Estimates from a network trained on simulations for materials that may not exist:

With ML-DFT-r2SCAN, we obtain for Rh3IrIn4 [P4/mmm, no. 123] a heat of formation with spin-orbit effects included of -0.41 eV atom⁻¹.